Surrogate-model predictions

At the surrogate r2SCAN+rVV10 level, Cmcm hafnium disilicide (010) on a Fm-3m gold(110) substrate shows a work of separation of 2.96 J/m².

According to surrogate r2SCAN+rVV10, Pm-3m VTc(111) on Fm-3m Cu(100) has a work of separation of 3.54 J/m².

According to surrogate r2SCAN+rVV10, Fm-3m TaC(100) on Pnnm CuSe2(101) has a work of separation of 1.24 J/m².

At the surrogate r2SCAN+rVV10 level, Fm-3m ThP(100) on Fm-3m CoSi2(110) shows a work of separation of 2.22 J/m².

According to surrogate r2SCAN+rVV10, Pbca hafnium oxide (010) on an I4/mmm Ca2ZnN2(001) substrate has a work of separation of 1.61 J/m².

According to surrogate r2SCAN+rVV10, P4/mmm platinum manganese (110) on a Fm-3m platinum(111) substrate has a work of separation of 4.29 J/m².

According to surrogate r2SCAN+rVV10, P63/mmc vanadium phosphide (10-10) on a P-4m2 InGaP2(100) [zincblende (110)] substrate (remark: this method failed a lab check: work of separation) has a work of separation of 1.11 J/m².

According to surrogate r2SCAN+rVV10, Fm-3m NbN(100) on Cmcm CaPtO3(010) (remark: this method failed a lab check: work of separation) has a work of separation of 1.8 J/m².

According to surrogate r2SCAN+rVV10, P212121 germanium difluoride (100) on a Fm-3m sodium chloride (100) substrate has a work of separation of 0.21 J/m².

At the surrogate r2SCAN+rVV10 level, P6/mmm zirconium diboride (10-11) on a P-4m2 Si3Ge(112) [diamond structure (110)] substrate (remark: this method failed a lab check: work of separation) shows a work of separation of 2.63 J/m².

According to surrogate r2SCAN+rVV10, P6/mmm hafnium diboride (11-20) on a Fd-3m YPt2(100) substrate has a work of separation of 3.98 J/m².

According to surrogate r2SCAN+rVV10, Cmcm YGe3(001) on a P4/mmm Ba2Nb5O9(001) substrate has a work of separation of 1.1 J/m².

According to surrogate r2SCAN+rVV10, Fm-3m PaAs(100) on a Fm-3m indium monotelluride (100) substrate has a work of separation of 0.94 J/m².

According to surrogate r2SCAN+rVV10, Imma NiFe2O4(100) [spinel (110)] on Fd-3m MgAl2O4(110) has a work of separation of 4.58 J/m².

At the surrogate r2SCAN+rVV10 level, Pm-3m TiRe(110) on a Cmcm BaPd(010) substrate shows a work of separation of 1.96 J/m².

At the surrogate r2SCAN+rVV10 level, P63/mmc erbium(0001) on a P21/c molybdenum dioxide (010) substrate shows a work of separation of 3.87 J/m².